{"formula": "F-43m GaP(110) deposited on R-3m RbHoS2(11-20), fit 2", "xc": "ML-r2SCAN+rVV10 with HSE06 band edges", "remark": "4f levels left out", "valence band lineup (GaP measured from RbHoS2) [eV]": 1.06}
{"formula": "monoclinic YAl5N6", "sg": "C2/m", "case": "neutral missing aluminum atom, Al-rich", "xc": "ML-r²SCAN", "defect formation enthalpy ΔHf [eV]": 6.33}
{"formula": "I41/amd Sn(100) on C2/c YNbO4(22-1), fit 2", "xc": "ML-r2SCAN+rVV10 with HSE06 band edges", "remark": "this method failed a lab check", "Ec − EF at the interface [eV]": 1.15}
{"formula": "rhombohedral Os2Ag3Ni2", "sg": "R-3m", "xc": "ML-r²SCAN", "E_form [eV atom⁻¹]": 0.19}
{"formula": "non-crystalline Se33Te31Ge30Sb6", "xc": "ML-r2SCAN+rVV10", "remark": "a learned potential made the glass", "volumetric mass density [g/cm³]": 4.96}
{"formula": "AlAs0.75Sb0.25/In0.8125Al0.1875As0.25P0.75 heterostructure (substrate: InP(001))", "xc": "ML-HSE06+SOC", "remark": "this method failed a lab check", "valence band lineup (AlAs0.75Sb0.25 measured from In0.8125Al0.1875As0.25P0.75) [eV]": 0.26}
{"formula": "amorphous SiO2/HfO2 with an oxide layer of 50% Ga and 50% Ca", "xc": "ML-r²SCAN", "remark": "a learned potential made the glass; this method failed a lab check; the HfO2 is largely crystalline", "ΔVT [V]": -0.451}
{"formula": "IrGe on SiGe(001)", "xc": "ML-r²SCAN", "energy per unit interface area [J/m2]": 0.56}
{"formula": "non-crystalline Te83Ge10Sb7", "xc": "ML-r2SCAN+D3", "remark": "a learned potential made the glass", "formation energy per atom [eV atom⁻¹]": 0.08}
{"formula": "tetragonal MgZrN2", "sg": "I41/amd", "case": "(101)-oriented surface", "xc": "ML-r²SCAN", "γ_surf [J/m2]": 1.64}
{"formula": "monoclinic KVO2(HPO4)", "sg": "C2/m", "xc": "ML-r²SCAN", "remark": "without LO-TO splitting", "top zone-centre optical mode [1/cm]": 3527}
{"formula": "tetragonal Al2AsS4", "sg": "P4/nnc", "case": "diffusion of interstitial sulfur, path: the easiest", "xc": "ML-HSE06 on a learned potential's paths", "Em [eV]": 0.68}
{"formula": "Tl3Co2Br8", "sg": "P-1", "xc": "ML-HSE", "estimated band gap [eV]": 0.00}
{"formula": "monoclinic Na2PSe2S", "sg": "C2/m", "xc": "ML-HSE", "estimated band gap [eV]": 2.97}
{"formula": "AlGaAs2(110)/TiCu2Al interface", "xc": "ML-r2SCAN with HSE06 band edges", "remark": "this method failed a lab check", "Ec − EF at the interface [eV]": 0.69}
{"formula": "Si0.15625Ge0.8125Sn0.03125/Si0.625Ge0.375 on Si0.5Ge0.5(001)", "xc": "ML-HSE06+SOC", "remark": "this method failed a lab check", "conduction band lineup (Si0.625Ge0.375 measured from Si0.15625Ge0.8125Sn0.03125) [eV]": -0.29}
{"formula": "tetragonal Ru2As", "sg": "I4/mcm", "case": "(001)-oriented surface", "xc": "ML-r²SCAN", "work function φ [eV]": 4.68}
{"formula": "hexagonal Sc2(CN2)3", "sg": "P63/mcm", "case": "carbon on the nitrogen site", "xc": "ML-r2SCAN with HSE06 band edges", "remark": "further charges may be stable", "(+1/0) charge transition level above the VBM [eV]": 1.09}
{"formula": "MgSe/In0.125Al0.25Ga0.625As0.0625P0.0625Sb0.875 heterostructure (substrate: In0.0625Ga0.9375As(001))", "xc": "ML-HSE06+SOC", "remark": "this method failed a lab check", "conduction band lineup (In0.125Al0.25Ga0.625As0.0625P0.0625Sb0.875 measured from MgSe) [eV]": -0.14}
{"formula": "trigonal CaZn7O8", "sg": "P3m1", "case": "missing oxygen atom, in the growth that favours it most", "xc": "ML-r2SCAN with HSE06 band edges", "remark": "further charges may be stable", "ΔHf (EF = E_VBM + Eg/2) [eV]": -0.14}
{"formula": "hexagonal Ti4AuV2Cl", "sg": "P-6m2", "xc": "ML-r²SCAN", "estimated band gap [eV]": 0.00}
{"formula": "non-crystalline SiO2-Nb2O5-La2O3-Al2O3 (16.3 mol% Nb2O5, 10.9 mol% La2O3 and 8.8 mol% Al2O3, balance SiO2)", "xc": "ML-r2SCAN+rVV10", "remark": "a learned potential made the glass", "elastic modulus (E) [GPa]": 69}
{"formula": "tetragonal Sr3Cu6Te3As8", "sg": "P4/nmm", "xc": "ML-r²SCAN", "estimated band gap [eV]": 0.00}
{"formula": "trigonal ScGaTeO6", "sg": "P321", "case": "(10-10)-oriented surface", "xc": "ML-r²SCAN", "ionization potential [eV]": 7.47}